Machine-learning estimates, not calculations

ML-predicted r2SCAN+rVV10 gives cubic Ag(110) deposited on cubic PrCd(100) a work of separation of 2.1 J/m². ML-predicted r2SCAN+rVV10 gives cubic Ba3SnO(110) deposited on rhombohedral LaCuO3(10-14) a work of separation of 1.8 J/m². ML-predicted r2SCAN+rVV10 predicts that Fm-3m Pt(110) on C2/m Y2Si2O7(110) (remark: this method failed a lab check: work of separation) has a work of separation of 1.4 J/m². ML-predicted r2SCAN+rVV10 gives cubic Rb2TeCl6(111) deposited on cubic Ge(111) a work of separation of 0.5 J/m². ML-predicted r2SCAN+rVV10 gives cubic NdHg(110) deposited on orthorhombic La2TiO5(001) (remark: this method failed a lab check: work of separation) a work of separation of 2 J/m². ML-predicted r2SCAN+rVV10 gives Ga(010) on Al2O3(11−20) (corundum structure) (remark: this method failed a lab check: a work of adhesion's change between two substrates) a work of separation of 1 J/m². ML-predicted r2SCAN+rVV10 gives hexagonal MoP(10-10) deposited on cubic Bi2Ir2O7(110) a work of separation of 2.2 J/m². ML-predicted r2SCAN+rVV10 gives cubic PbSe(100) deposited on rhombohedral GaF3(11-20) a work of separation of 0.5 J/m². ML-predicted r2SCAN+rVV10 gives hexagonal MgB2(10-11) deposited on cubic PbSe(110) (remark: this method failed a lab check: work of separation) a work of separation of 1.3 J/m². ML-predicted r2SCAN+rVV10 predicts that the interface between Li(110) and TaSi2(11−21) (C40 structure) (remark: this method has passed no lab check, and failed one on pairs that react) has a work of separation of 2.2 J/m². ML-predicted r2SCAN+rVV10 gives hexagonal La(0001) deposited on cubic AuZn(110) a work of separation of 2.6 J/m². ML-predicted r2SCAN+rVV10 predicts that hexagonal Ho(0001) deposited on tetragonal HfGeO4(112) (remark: this method failed a lab check: work of separation) has a work of separation of 3.3 J/m². ML-predicted r2SCAN+rVV10 gives tetragonal MgF2(100) deposited on cubic LiZnN(100) a work of separation of 0.5 J/m². ML-predicted r2SCAN+rVV10 predicts that trigonal CaI2(0001) deposited on trigonal La2O2S(01-11) has a work of separation of 0.2 J/m². ML-predicted r2SCAN+rVV10 predicts that hexagonal Cr2AlC(0001) deposited on tetragonal TiAl3(112) has a work of separation of 5.1 J/m². ML-predicted r2SCAN+rVV10 predicts that orthorhombic NbB(010) deposited on cubic Ta(111) has a work of separation of 5 J/m². ML-predicted r2SCAN+rVV10 predicts that cubic Ta3Al2C(110) deposited on cubic FeCo(110) has a work of separation of 3.9 J/m². ML-predicted r2SCAN+rVV10 predicts that monoclinic Pt5Se4(001) deposited on cubic C(111) (remark: this method failed a lab check: work of separation) has a work of separation of 2.2 J/m². ML-predicted r2SCAN+rVV10 gives orthorhombic IrGe(011) deposited on monoclinic TaSb2(001) a work of separation of 2.9 J/m². ML-predicted r2SCAN+rVV10 gives cubic ZrO2(110) deposited on InSe(0001) (P-6m2) a work of separation of 0.5 J/m². ML-predicted r2SCAN+rVV10 gives hexagonal Zr(10-11) deposited on tetragonal Cu2CdSiTe4(001) (remark: this method failed a lab check: work of separation) a work of separation of 2.4 J/m². ML-predicted r2SCAN+rVV10 gives orthorhombic NiGe(011) deposited on tetragonal BaTe2(112) (remark: this method failed a lab check: work of separation) a work of separation of 1 J/m². ML-predicted r2SCAN+rVV10 gives cubic Ti3InN(110) deposited on cubic ZnAl2O4(110) (remark: this method failed a lab check: work of separation) a work of separation of 3 J/m². ML-predicted r2SCAN+rVV10 gives cubic Nb(110) deposited on rhombohedral CaPtF6(01-12) (remark: this method failed a lab check: work of separation) a work of separation of 4.7 J/m².